Calculated results with some random noise added

Calculations on a complex of B on the Be site and B at a Be site in α-BeO with approximate HSE06 yield a binding energy (positive if they attract) (between neutral defects) of 3.29 eV.

Calculations on Ga on the Al site next to Y replacing an Al atom in alpha-Al2O3 with approximate HSE06 yield a binding energy (positive if they attract) (between neutral defects) of 0.12 eV.

Calculations on the Be_Ga-Li_i complex in zinc-blende GaAs with approximate HSE06 yield a binding energy with pair and constituents neutral of 1.95 eV.

Calculations on the Li_Zn substitutional defect directly beside the Sn-on-In substitution in InGaZnO4 [P2/m] (an ordered alloy) with approximate HSE06 yield an energy lowering upon pairing, Li_Zn(0) + Sn_In(+1) → Li_Zn–Sn_In(+1) of 0.02 eV.

Calculations on the V_S defect immediately neighbouring a single S vacancy in bulk 2H-MoS2 with approximate HSE06 yield a Fermi-level-dependent binding energy at mid-gap of 0.11 eV.

With approximate HSE06, we obtain for Ge on the Si site beside B substituting for Si in α-quartz SiO2 a complex binding energy, B_Si(+1) + Ge_Si(0) → B_Si–Ge_Si(+1) of 0.09 eV.

Calculations on C on Ga's site next to P on N's site in α-GaN with approximate HSE06 (remark: C_Ga–P_N(+1) can rearrange into a lower defect; C_Ga–P_N can rearrange into a lower defect) yield a binding energy for all-neutral constituents of 1.87 eV.

Calculations on a complex of Si substituting for Al and a vacancy on the As site in zinc-blende AlAs with approximate HSE06 (remark: Si_Al–v_As can rearrange into a lower defect) yield a binding energy evaluated at the conduction band's bottom of 1.02 eV.

Calculations on the Ti_Hf substitutional defect and a single O vacancy side by side in monoclinic HfO2 with approximate HSE06 yield a binding energy when E_F lies at the host's own trapped hole's level of 0.58 eV.

Calculations on the Ta_Zr-H_i complex in monoclinic ZrO2 [P21/c] with approximate HSE06 yield a complex binding energy, Ta_Zr(+1) + H_i(-1) → Ta_Zr–H_i(0) of 0.14 eV.

With approximate HSE06, we obtain for F on O's site next to a vacancy of Hf in hafnon, HfSiO4 (remark: v_Hf(-4) may not be converged) a binding energy (positive if they attract) (F_O(+1) + v_Hf(-4) → F_O–v_Hf(-3)) of 2.21 eV.

With approximate HSE06, we obtain for F in place of one O atom paired with substitutional N on the O sublattice in rock-salt MgO a binding energy (positive if they attract) (F_O(+1) + N_O(0) → F_O–N_O(+1)) of -0.21 eV.

With approximate HSE06, we obtain for a vacancy left by a missing O atom immediately neighbouring an empty O lattice site in hexagonal La2O3 a binding energy, neutral complex from neutral partners of -0.32 eV.

Calculations on substitutional boron on the silicon sublattice beside boron replacing a silicon atom in Si2N2O [Cmc21] with approximate HSE06 yield a binding energy at E_F = mid-gap of -1.25 eV.

Calculations on the first-neighbour pair formed by N at a site normally held by O and one F atom in place of a host O atom in rutile GeO2 with approximate HSE06 (remark: F_O–N_O(+6) may not be converged; the host may rearrange around F_O–N_O(+6); N_O(+5) can rearrange into a lower defect; N_O(+5) may not be converged; the host may rearrange around N_O(+5)) yield a binding energy when E_F lies at the valence band's top of -0.97 eV.

Calculations on the first-neighbour pair formed by Ga occupying one Sn site and the V_O defect in tetragonal SnO with approximate HSE06 yield a binding energy for Ga_Sn(-1) + v_O(+2) → Ga_Sn–v_O(+1) of 0.99 eV.

Calculations on Zn on the Al site beside C in place of one N atom in wurtzite AlN with approximate HSE06 yield a binding energy (positive if they attract) (C_N(0) + Zn_Al(0) → C_N–Zn_Al(0)) of 1.11 eV.

Calculations on a nearest-neighbor pair of nitrogen in place of one selenium atom and aluminum at a zinc site in zinc-blende ZnSe [F-43m] with approximate HSE06 yield a binding energy when E_F lies at mid-gap of 0.99 eV.

With approximate HSE06, we obtain for an O_N substitution next to a vacancy on the silicon site in β-Si3N4 [P63/m] (remark: O_N–v_Si can rearrange into a lower defect; v_Si can rearrange into a lower defect) a binding energy evaluated at mid-gap of 4.05 eV.

With approximate HSE06, we obtain for Ga on Ge's site next to S on Ge's site in germanium a binding energy associated with Ga_Ge(-1) + S_Ge(+1) → Ga_Ge–S_Ge(0) of 0.59 eV.

With approximate HSE06, we obtain for the Si_Ga-V_O pair in β-Ga2O3 (remark: Si_Ga–v_O(+3) has rearranged away from the named sites) a Fermi-level-dependent binding energy at the host's own trapped hole's level of -0.47 eV.

With approximate HSE06, we obtain for C replacing a Si atom paired with an extra, interstitial H atom in diamond cubic Si [Fd-3m] a binding energy associated with C_Si(0) + H_i(+1) → C_Si–H_i(+1) of 0.23 eV.

With approximate HSE06, we obtain for Sn occupying one C site and Mg substituting for C side by side in diamond a binding energy of the neutral pair of 5.34 eV.

Calculations on the 1NN complex of N occupying one O site with one Si atom in place of a host Sc atom in cubic Sc2O3 with approximate HSE06 yield an association energy for N_O(+1) + Si_Sc(+1) → N_O–Si_Sc(+2) of 0.66 eV.

Calculations on substitutional La on the Zr sublattice next to a La atom occupying a Zr site in HfZrO4 [Pc] (an ordered alloy) with approximate HSE06 (remark: La_Zr–La_Zr(0) has rearranged away from the named sites; the host may rearrange around La_Zr–La_Zr(0)) yield a defect-pair binding energy for La_Zr(0) + La_Zr(0) → La_Zr–La_Zr(0) of 0.82 eV.

With approximate HSE06, we obtain for sulfur substituting for carbon beside magnesium replacing a silicon atom in 4H-SiC a Fermi-level-dependent binding energy at the valence band's top of 0.73 eV.

Calculations on F substituting for O in the first coordination shell of F at a site normally held by O in zircon (ZrSiO4) with approximate HSE06 (remark: the host may rearrange around F_O–F_O(-1); the host may rearrange around F_O(-1)) yield a pair binding energy (F_O(-1) + F_O(0) → F_O–F_O(-1)) of 0.38 eV.

Calculations on P occupying one Si site and an interstitial H atom on neighbouring sites in zinc-blende SiGe (an ordered alloy) with approximate HSE06 (remark: P_Si(+1) can rearrange into a lower defect) yield a binding energy with the Fermi level at the conduction band's bottom of 0.06 eV.

Calculations on a nearest-neighbor pair of S on the N site and C in place of one B atom in BN [F-43m] with approximate HSE06 (remark: C_B–S_N(-2) can rearrange into a lower defect; C_B–S_N(-2) has rearranged away from the named sites; C_B–S_N can rearrange into a lower defect) yield a complex binding energy for total charge -2 of 2.16 eV.